# Estimates from a network trained on simulations for real and hypothetical materials (not calculations)

1. Sr2SiSe4 (Ama2), native Sr interstitial, Δμ at the growth limit of lowest defect ΔH_f: ML-r2SCAN+rVV10 with HSE06 band edges (remark: further charges may be stable) formation energy with Fermi level in mid gap 2.24 eV
2. ZnSe2 (Pa-3), P on Se's site, in the growth that favours it most: ML-r2SCAN with HSE06 band edges (remark: further charges may be stable) formation energy with Fermi level in mid gap 1.02 eV
3. ZnC2O4·4H2O (P3_121), native Zn interstitial, Δμ at the growth limit of lowest defect ΔH_f: ML-r2SCAN with HSE06 band edges (remark: further charges may be stable) formation energy with Fermi level in mid gap 3.11 eV
4. SrLaMgTaO6 (Pc), Cl on O's site, in the growth that favours it most: ML-r2SCAN with HSE06 band edges (remark: further charges may be stable) formation energy with Fermi level in mid gap 1.03 eV
5. LiCd2InS4 (Pmn21), Cd on In's site, in the growth that favours it most: ML-r2SCAN+rVV10 with HSE06 band edges (remark: further charges may be stable) formation energy with Fermi level in mid gap 0.53 eV
6. Sr5As2S2 (P1), As-on-Sr antisite, Δμ at the growth limit of lowest defect ΔH_f: ML-r2SCAN with HSE06 band edges (remark: further charges may be stable) formation energy with Fermi level in mid gap 2.09 eV
7. Li12La2BeGeAs8 (Pbca), Be vacancy, Δμ at the growth limit of lowest defect ΔH_f: ML-r2SCAN with HSE06 band edges (remark: further charges may be stable) formation energy with Fermi level in mid gap 0.76 eV
8. AgInW2O8 (P2/c), Ca on Ag's site, in the growth that favours it most: ML-r2SCAN with HSE06 band edges (remark: further charges may be stable) formation energy with Fermi level in mid gap 0.32 eV